Properties predicted by machine learning for real and hypothetical materials.

- Ni(001) on Ta2C(01−11) (anti-CdI2 structure): ML-r²SCAN+rVV10 (remark: this method failed a lab check) ideal work of separation 4.52 J/m^2
- IrZn2Ca2Cs4N2O5 in #166, N vacancy defect (Vac_N): ML-r²SCAN with HSE06 band edges (remark: further charges may be stable) (0/+) CTL above the VBM 1.13 eV
- PuScK2Te4 in #10: ML-r²SCAN+rVV10 electron band mass 11.5 m0
- HfAlOxNy glass (Hf:Al = 61:39, O:N = 68:32): ML-r²SCAN+rVV10 (remark: a learned potential made the glass) mass per unit volume 7.77 g/cm^3
- Co4HfTe2S6 in #166: ML-r²SCAN+D4 shear elastic modulus 35.9 GPa
- Ni3CoGe4 (100) in #11: ML-r²SCAN workfunction 4.73 eV
- Pt3Sn(111) coating on Ta-terminated aluminium diboride-type TaB2(0001): ML-r²SCAN+rVV10 (remark: this method failed a lab check) ideal work of separation 4.96 J/m^2
- Li2Ge2BiBO8 in #4: ML-r²SCAN ε∞ (r2SCAN) 3.45
- CaMgSiO4 in #62, at 300 K: ML-r²SCAN+U κL (isotopically pure) 7.5 W/(m·K)
- Ru(0001) coating on rock salt-type MgO(001): ML-r²SCAN+rVV10 with HSE06 band edges ΦBn 3.77 eV
- Rb6C32Te9 in #25: ML-r²SCAN shear elastic modulus 35.7 GPa
- 4H SiC(0001)A on Cmcm Sr3Sn2O7(100), fit 2: ML-r²SCAN+rVV10 with HSE06 band edges valence-band offset (SiC minus Sr3Sn2O7) 2.82 eV
- largely disordered Pt3Hf on amorphous HfO2 with 4.5 O/nm² between them: ML-r²SCAN (remark: a learned potential made the glass) work per unit area to separate the interface without relaxation 4.17 J/m^2
- Si0.11As0.33Se0.18S0.38 glass: ML-HSE06 (remark: a learned potential made the glass) predicted band gap (tail states excluded) 2.62 eV
- Hf4KRbSb4ON in #10: ML-r²SCAN predicted bandgap 0.00 eV
- ZrOs2 on ZnS(110): ML-r²SCAN interfacial energy γ 0.40 J/m^2
- Nb5FeO14 (201) in #12: an ML model of the study of adsorption in HSE06 (starting from r²SCAN's structures) ΔE_H* (HSE06) -0.40 eV
- Ti0.7Nb0.16Zn0.14O1.94 glass: ML-r²SCAN with HSE06's shift (remark: a learned potential made the glass; this method failed a lab check) predicted E_Tauc 4.05 eV
- hexagonal ZnO(11-20) grown on tetragonal CuGaS2(101): ML-r²SCAN+rVV10 with HSE06 band edges valence-band offset (ZnO minus CuGaS2) -1.46 eV
- Al0.63Sr0.29Si0.08O1.395 glass: an ML model of a learned potential density (d) 3.33 g/cm^3
- Zn3NiO4 in #31, neutral O vacancy defect (Vac_O), O-rich: ML-r²SCAN formation energy 3.83 eV
- Zn0.1875Mg0.8125Se0.9375Te0.0625/InP heterostructure, strained to ZnSe0.0625Te0.9375 (001): ML-HSE06 + spin-orbit coupling (remark: this method failed a lab check) valence-band offset (Zn0.1875Mg0.8125Se0.9375Te0.0625 minus InP) -0.94 eV
- VNi2/Si(110) Schottky contact, with segregated Se: ML-r²SCAN interfacial energy γ -0.08 J/m^2
- Fe14F17IO3 in #2: ML-HSE06 predicted bandgap 2.49 eV